README: all listed values are machine-learned estimates of what the stated method would give and should not be cited as calculations or measurements. Some random noise has been added.

Property: minimum segregation energy (interface minus semiconductor interior, at the most favourable site); system: an interface between NbPt2 (relaxed from COD 1523673) and Si(110) containing interstitial W (remark: an idealized interface); estimated r2SCAN value: -1.5 eV.
Estimated r2SCAN segregation energy for Al occupying one Si site located at the Si(001)/NiSb boundary (remark: an idealized interface): -0.9 eV.
Estimated segregation energy (negative when the best interface site is more stable than a site inside the semiconductor) for Er on Si(001) with Sb on a host lattice site at the interface (remark: an idealized interface) (estimated r2SCAN): -1.9 eV.
We consider S on a host lattice site at the Si(001) face beneath a layer of PtGe2 (remark: an idealized interface), for which the estimated r2SCAN interfacial segregation energy (energy at the preferred interface site, taking the semiconductor interior as zero) is about -2.80 eV.
For a substitutional P atom at the interface that Si(110) forms with ZrH (relaxed from COD 1540981) (remark: an idealized interface), we find the estimated r2SCAN segregation energy (negative when the best interface site is more stable than a site inside the semiconductor) to be -1.0 eV.
With exchange and correlation described by estimated r2SCAN, the bulk-to-interface transfer energy (dopant energy at the best interface site minus that in the semiconductor) for N at an interstitial site at the buried interface of W2B (relaxed from COD 1511333)-covered Ge(110) (remark: an idealized interface) is -2.02 eV.
We report the estimated r2SCAN bulk-to-interface segregation energy for the B interstitial at the Ge(111) face beneath a layer of V3Pt (remark: an idealized interface) as -3.5 eV.
For a single Sb atom replacing Si where Ga meets Si(001) (remark: an idealized interface), the interface segregation energy (lowest-energy interface site minus semiconductor bulk site) expected from estimated r2SCAN is -1.28 eV.
The estimated r2SCAN functional places the solute segregation energy (energy with the dopant at its preferred interface site less that with it in the semiconductor) for the Hf_i defect at the plane of contact between Co and SiGe(110) (remark: an idealized interface) at -2.69 eV.
Based on estimated r2SCAN, the dopant segregation energy (best interface site relative to the semiconductor interior, negative if the interface is preferred) for the Ta interstitial at the boundary between SiGe(110) and a film of Pt (fcc) (remark: an idealized interface) is estimated at about -2.17 eV.
For an interface between La and Ge(001) containing one P atom in place of a host Ge atom (remark: an idealized interface), the estimated r2SCAN interfacial segregation energy is -2.81 eV.
Method: estimated r2SCAN; property: segregation energy (best interface site versus semiconductor bulk, negative values favour pile-up); structure: an interface between Pt3Pb and Si(001) containing a single Pt interstitial (remark: an idealized interface); value: about -1.5 eV.
For the segregation energy (best interface site versus semiconductor bulk, negative values favour pile-up) for Mn at an interstitial site placed at the CuAl-on-Si(111) interface (remark: an idealized interface), the estimated r2SCAN value is -2.5 eV.
If you need the segregation energy (best interface site versus semiconductor bulk, negative values favour pile-up) for NbGe2 on Si(001) with the N interstitial at the interface (remark: an idealized interface), estimated r2SCAN gives -1.1 eV.
